{"compound": "Ba₄S₁₉Sn₆", "space_group": "No. 197", "method": "ML-r2SCAN meta-GGA", "remark": "without LO-TO splitting", "highest phonon wavenumber at q = 0 (without LO–TO splitting) [cm^-1]": 398}
{"compound": "Bi₂O₆Rb", "space_group": "No. 12", "method": "ML-r2SCAN meta-GGA", "remark": "without LO-TO splitting", "highest phonon wavenumber at q = 0 (without LO–TO splitting) [cm^-1]": 635}